Approximate values from a learned model for possibly hypothetical materials (not calculations)

According to ML-r2SCAN, the interface between largely disordered Sc₃Ir and a-ZrO₂, with 4.5 interfacial O atoms per nm² (remark: a learned potential made the glass) has a unrelaxed work of separation of 4.60 J/m².
According to ML-r2SCAN with HSE06 band edges, Sc₅Sn₃/ZnO(0001̄) (remark: this method failed a lab check) has an electron barrier of -0.03 eV.
According to ML-r2SCAN+D3, amorphous Se-Si-S (18 at.% Si and 11 at.% S, balance Se) (remark: a learned potential made the glass) has an estimated gap without tail states of 1.92 eV.
At the ML-r2SCAN level, a neutral Se vacancy in Ca₅CdNiSe₇ (R3m) (Se-rich) shows a defect formation energy of 2.71 eV.
At the ML-r2SCAN+rVV10 level, amorphous tin aluminum germanium oxide (Sn₀.₃₅Al₀.₃₅Ge₀.₃O₁.₈₂₅) (remark: a learned potential made the glass) shows a density of 4.95 g/cm³.
At the ML-r2SCAN+rVV10 level, 1T-TaS₂/ML WSe₂ shows a unrelaxed work of separation of 0.33 J/m².
At the ML-r2SCAN+rVV10 level, F₁₂InK₃Li₂Zn₂ (Im3̄m) (remark: without LO-TO splitting) shows a top optical phonon of 551 cm⁻¹.
According to ML-r2SCAN+rVV10, the Se₂Sn(310) surface (C2/m) has a surface energy of 0.29 J/m².
According to ML-r2SCAN, a neutral Sc vacancy in AuSb₂Sc (Cm) (Sc-rich) has a defect formation energy of 2.89 eV.
At the ML-HSE06 level, the N₆WZr₃(110) surface (Cmc2₁) (from the bulk band edges) shows an ionization potential of 5.88 eV.
According to ML-r2SCAN with HSE06 band edges, S on N's site in B3H12C11N7 (P1) (remark: further charges may be stable) has a transition level above valence band (+1/0) of 2.55 eV.
At the ML-r2SCAN with HSE06 band edges level, substitutional Li on the Mg site in GeMg₂ (Fm3̄m) (remark: further charges may be stable) shows a transition level above valence band (0/-1) of 0.02 eV.
At the ML-r2SCAN+rVV10 with HSE06 band edges level, Cu₃NbSe₄(110) covered by ZnSnO₃(112̄0), coincidence cell 2 shows a valence offset (film less substrate) of -2.36 eV.
According to ML-r2SCAN+U, a neutral O vacancy in GeMnO₅Sn (P1̄) (O-rich) has a defect formation energy of 3.50 eV.
According to ML-r2SCAN, AgNTi₂ (P6₃/mmc) has a bulk modulus of 157 GPa.
At the ML-r2SCAN level, the Ag₂S₂SeSn(133̄) surface (Cc) shows an ionization potential of 5.76 eV.
According to ML-r2SCAN+rVV10, Td-MoTe₂/ML BiOBr has a unrelaxed work of separation of 0.21 J/m².
At the ML-r2SCAN level, Ir₄La₂Si₃Zn (P4̄m2) shows a shear modulus of 54 GPa.
At the ML-r2SCAN level, Au₂RhSn₄ (P3̄) shows an estimated band gap of 0.00 eV.
According to ML-r2SCAN, amorphous SiO2/HfO2 with an oxide layer of 50% Be and 50% Ce (remark: a learned potential made the glass; this method failed a lab check; the HfO2 is largely crystalline) has a threshold shift of -0.318 V.
At the ML-r2SCAN level, Cu₃Ge₄NiSr₂ (R3̄m) shows a shear modulus of 37.6 GPa.
According to an ML model of the study of adsorption in HSE06+D4 (starting from r2SCAN's structures), the BiGe₁₈Hf₁₅SbTi₅(101) surface (Pmma) has an adsorption energy of O by HSE06+D4 of -2.04 eV.
According to ML-r2SCAN+rVV10 with HSE06 band edges, ZnAl₂Se₄(001) contacted by CuAu(001) (remark: this method failed a lab check) has an electron barrier of 1.37 eV.
According to ML-r2SCAN+rVV10, As₂La₄S₉ (Pbcn) has an estimated band gap of 2.12 eV.